Machine-learning estimates for real and hypothetical materials (not simulated directly)

WLu₂Ca₃SrO₁₀ (space group Cm, #8) by ML-r²SCANh → static dielectric constant 22
LaCu₂/AlN (0001) Schottky contact by ML-r²SCAN with HSE06 band edges (remark: this method failed a lab check) → electron barrier 2.5 eV